Output of a DFT surrogate for real and hypothetical materials:

Calculations on In0.1875Ga0.8125As0.6875Sb0.3125/AlP on InP(001) with ML-HSE06+SOC yield an estimated band gap E$_{g}$ of AlP of 1.46 eV. With ML-HSE06+SOC, we obtain for a ZnCdSe (Zn fraction 0.5625)/CdSSe (Se fraction 0.4375) heterostructure, strained to InP (001) an estimated band gap E$_{g}$ of CdS$_{0.5625}$Se$_{0.4375}$ of 1.70 eV.